Surrogate-model predictions

estimated r2SCAN+rVV10 gives PaN(111) covered by CrB(010) a work of separation (WoS) of 4.79 J/m².
estimated r2SCAN+rVV10 predicts that Pmmn Cu3Sn(100) on Fm-3m Ir(111) has a work of separation (WoS) of 4.09 J/m².